Note: every value here is a machine-learned estimate of the named method's result; none was calculated or measured. Some random noise has been added.

Modelling fluorite CeO2 containing an interstitial Ni atom and an extra C atom between lattice sites as nearest neighbours with surrogate HSE06, one finds that the neutral-pair binding energy is 2.90 eV.
Entry for the first-neighbour pair formed by substitutional C on the O site and one Mo atom in place of a host In atom in bixbyite In2O3: surrogate HSE06 neutral binding energy (referenced to the two isolated neutral defects, positive if pairing is favoured) = 2.2 eV.
Density functional theory with surrogate HSE06 puts the pair dissociation energy (energy needed to split the neutral pair into isolated neutral defects) for Si substituting for Al next to Si substituting for N in wurtzite AlN at 4.3 eV.
Here the pair binding energy (energy of the isolated neutral defects minus that of the neutral pair) for the nearest-neighbour configuration of interstitial Fe and the Li interstitial in β-Si3N4 is given by surrogate HSE06 as 1.47 eV.
Surrogate HSE06 | the 1NN complex of a vacancy left by a missing P atom with one Y atom in place of a host Ga atom in zinc-blende GaP (remark: all defects neutral) | binding energy | about 2.0 eV
For the Ag_i defect adjacent to a single Zn atom replacing W in WSe2 (P63/mmc) (remark: all defects neutral), the surrogate HSE06 pairwise binding energy is about 1.58 eV.
Turning to the 1NN complex of O occupying one N site with the Zr_B substitutional defect in BN (P63/mmc), the surrogate HSE06 pair dissociation energy (energy needed to split the neutral pair into isolated neutral defects) amounts to about 1.8 eV.
The surrogate HSE06 number for the defect-pair binding energy of a complex of the In_Ga substitutional defect and the Te_Sb substitutional defect at nearest-neighbour separation in GaSb (remark: all defects neutral) is 0.6 eV.
Here the pairing energy (isolated neutral defects minus neutral pair, positive if bound) for the P-on-S substitution paired with P at a site normally held by Mo at nearest-neighbour distance in monolayer MoS2 is given by surrogate HSE06 as 1.1 eV.
Density functional theory with surrogate HSE06 puts the association energy (energy released on pairing, with all species neutral) for Li occupying one Si site and an interstitial Pt atom in adjacent positions in the α-quartz SiO2 lattice at 8.7 eV.
According to surrogate HSE06, the pair binding energy (neutral charge states, negative if unbound) for the first-neighbour pair formed by substitutional vanadium on the C site and a single P atom replacing C in diamond equals about 1.2 eV.
Checked the surrogate HSE06 defect-pair binding energy for the S-on-O substitution and one Al atom in place of a host Hf atom side by side in Hf0.5Zr0.5O2 in hafnia's polar orthorhombic form, with Hf and Zr in alternate (001) planes (remark: all defects neutral) and got 1.8 eV.
